Machine-learning estimates, not calculations

According to surrogate hybrid DFT (HSE06), interstitial Li next to interstitial Ni in monoclinic HfO2 (space group P21/c) (remark: shallow levels aren't counted) has a (+1/0) donor level above the valence band of 5.01 eV. At the ML-hybrid DFT (HSE06) level, As on Al's site next to Na on Al's site in wurtzite AlN (space group P63mc) (remark: shallow levels aren't counted) shows a (+2/+1) double donor level above the valence band of 0.35 eV. According to ML-predicted hybrid DFT (HSE06), the Sn–N complex (Sn_Ga–N_i) in beta-Ga2O3 (space group C2/m) (remark: shallow levels aren't counted) has a (+1/0) donor level above the valence band of 2.21 eV. At the ML-estimated hybrid DFT (HSE06) level, the Li–Sc complex (Li_Mo–Sc_Mo) in molybdenite (MoS2) (space group P63/mmc) (remark: shallow levels aren't counted) shows a (0/−1) acceptor level above the valence band of 0.05 eV. According to ML-estimated hybrid DFT (HSE06), the N–vacancy complex (N_O–V_Zr) in ordered Hf0.5Zr0.5O2 (space group Pc) (ordered arrangement of the alloy atoms) (remark: shallow levels aren't counted) has a (+1/0) donor level above the valence band of 2.3 eV. According to estimated hybrid DFT (HSE06), the Ta–F complex (Ta_In–F_i) in InGaZnO4 (indium gallium zinc oxide) (space group P2/m) (ordered arrangement of the alloy atoms) (remark: shallow levels aren't counted) has a (+2/+1) double donor level above the valence band of 0.27 eV. At the estimated hybrid DFT (HSE06) level, a P substitutional paired with vanadium in an interstitial position in diamond (C) (remark: shallow levels aren't counted) shows a (+1/0) donor level above the valence band of 2.69 eV. At the estimated hybrid DFT (HSE06) level, the Sn–Cl complex (Sn_Mg–Cl_i) in MgO (magnesium oxide) (space group Fm-3m) (remark: shallow levels aren't counted) shows a (+3/+2) triple donor level above the valence band of 2.19 eV. At the estimated hybrid DFT (HSE06) level, Zn on Si's site next to interstitial Cl in diamond cubic Si (space group Fd-3m) (remark: shallow levels aren't counted) shows a (+1/0) donor level above the valence band of 0.2 eV. According to ML-estimated hybrid DFT (HSE06), the P–F complex (P_O–F_i) in alpha-quartz SiO2 (remark: shallow levels aren't counted) has a (0/−1) acceptor level above the valence band of 5.2 eV. According to estimated hybrid DFT (HSE06), In on O's site next to Te on O's site in bixbyite In2O3 (space group Ia-3) (remark: shallow levels aren't counted) has a (+3/+1) transition level above the valence band of 1.82 eV. According to ML-hybrid DFT (HSE06), Ni on C's site next to interstitial Na in 4H-SiC (space group P63mc) (remark: shallow levels aren't counted) has a (+1/0) donor level above the valence band of 1.51 eV.